Surrogate-model predictions (not simulated directly):

GaAu6Al in P4/mmm / ML-r2SCAN / interband contribution to ε2 at 0.5 eV 67
TaWCr2 in Fm-3m / ML-r2SCAN / interband contribution to ε2 at 0.5 eV 33.4
SrScAl8Cu11 in P4_2/nmc / ML-r2SCAN / interband contribution to ε2 at 0.5 eV 104
Ge3As2Se6 in R3m / ML-r2SCAN+rVV10 / interband contribution to ε2 at 0.5 eV 17.3
CaPtZr in P-62m / ML-r2SCAN / interband contribution to ε2 at 0.5 eV 50
TbCo2Sn2C in I4/mmm / ML-r2SCAN / interband contribution to ε2 at 0.5 eV 35.6
CaBi2Se in P2_1/m / ML-r2SCAN+rVV10 / interband contribution to ε2 at 0.5 eV 25.8
HfNiZn in P-62m / ML-r2SCAN / interband contribution to ε2 at 0.5 eV 76